Task: estimate the ML-r²SCAN with HSE06's shift result for amorphous Hf53La35Si7Ba5 oxide (remark: a learned potential made the glass; this method failed a lab check).
Answer: estimated Tauc gap 5.53 eV

Task: estimate the ML-r²SCAN+rVV10 with HSE06 band edges result for the ThIr5(11-21) [P6/mmm]/ZnSiAs2(101) [I-42d] interface (remark: this method failed a lab check).
Answer: Schottky barrier height for electrons 1.12 eV

Task: estimate the ML-r²SCAN+rVV10 result for the (001) face of Na2SiTe4Zn in I-42m.
Answer: IP 4.15 eV

Task: estimate the ML-DFT (r2SCAN) result for a-Ni3NbAl (remark: a learned potential made the glass; the modulus is about 15% above a fully relaxed glass's).
Answer: Young's modulus 137 GPa

Q: What does ML-DFT (r2SCAN) give for non-crystalline Si33.3Mg2.9O52.3N11.5 (remark: a learned potential made the glass)?
A: The estimated band gap Eg including band-tail states is 3.94 eV.

Task: estimate the ML-r²SCANh result for InSe8Ta4 in R3m.
Answer: estimated VBM–CBM gap 0.56 eV

Task: estimate the ML-r²SCAN+rVV10 result for As4SnSr3 in Pnma.
Answer: bulk elastic modulus 43.3 GPa

Task: estimate the ML-DFT (r2SCAN) result for the neutral point defect V_Se in GeMg4Se6 in Cc (Se-rich conditions).
Answer: E_f 1.63 eV

Q: What does ML-r²SCAN+D4 give for the (100) face of Si (elemental silicon) in C2/m?
A: The IP is 4.99 eV.

Task: estimate the ML-hybrid DFT (HSE06) result for the (10-1) face of Au2Pb2Se5Zr in C2/m (from the bulk band edges).
Answer: IP 5.05 eV

Task: estimate the ML-r²SCAN+D3 result for non-crystalline silicon-selenium (36 at.% Si and 64 at.% Se) (remark: a learned potential made the glass).
Answer: energy of formation per atom -0.38 eV/atom

Q: What does ML-r²SCAN+rVV10 with HSE06 band edges give for the LiNbO3(11−20) (lithium niobate type)/Ag(001) interface?
A: The Schottky barrier height for electrons is 0.69 eV.

Task: estimate the ML-r²SCAN+rVV10 result for 1L-PbI2 supported on Ta2Se.
Answer: rigid work of separation 0.22 J/m²

Task: estimate the ML-DFT (r2SCAN) result for ordered Hf0.25Zr0.75C in Pm-3m.
Answer: bulk elastic modulus 234 GPa

Task: estimate the ML-hybrid DFT (HSE06) result for Ca2ZnWO6 in P21/c.
Answer: E_f -2.51 eV/atom

Q: What does ML-HSE06 + SOC give for an In0.375Al0.625As0.5625Sb0.4375/InxAl1−xAs (x = 0.4375) heterostructure on a (001) InP substrate (remark: this method failed a lab check)?
A: The band offset VBM(In0.375Al0.625As0.5625Sb0.4375) − VBM(In0.4375Al0.5625As) is 0.53 eV.

Q: What does ML-r²SCAN+rVV10 give for non-crystalline Ta12.4Hf12.7Al7.5O67.5 (remark: a learned potential made the glass)?
A: The Young's modulus is 123 GPa.

Task: estimate the ML-r²SCAN+U+rVV10 result for Ac2Zn2O5 in Pnma.
Answer: shear modulus μ 48.8 GPa

Q: What does ML-DD-RSH-CAM give for the point defect F_S in AsCdGa4SSe3 in P1 (remark: further charges may be stable)?
A: The donor level (1+/0) above Ev is 1.43 eV.

Q: What does ML-hybrid DFT (HSE06) give for BiS7Ta2 in C2/m?
A: The estimated VBM–CBM gap is 0.00 eV.

Task: estimate the ML-r²SCAN+U result for Pd4O2BrCl3 in Imm2 (remark: without LO-TO splitting).
Answer: highest-frequency Γ mode without LO–TO splitting 609 1/cm

Task: estimate the ML-r²SCAN with HSE06 band edges result for a vanadium-for-cesium substitution in AuCsMgSe2 in Cmme (Δμ at the growth limit of lowest defect ΔHf) (remark: further charges may be stable).
Answer: E_form (EF at midgap) 2.70 eV

Q: What does ML-r²SCAN+rVV10 with HSE06 band edges give for the LiAlO2(100) (γ-LiAlO2 type)/Pt3Sn(111) interface?
A: The Schottky barrier height for electrons is 3.02 eV.

Q: What does ML-hybrid DFT (HSE06) give for the point defect V_Ga in AlGaHgSe4 in I-4 (remark: further charges may be stable)?
A: The donor level (1+/0) above Ev is 0.86 eV.